// cubic Ag3 Se4 Ta1 [P-43m]: ML-estimated refractive index is 2.48

// Si0.95Sn0.05O2: ML-estimated refractive index is 1.56

// Ir0.9Sb0.8232Ge0.0168Se: ML-estimated refractive index is 4.19

// GaBiSCl4: ML-estimated refractive index is 1.99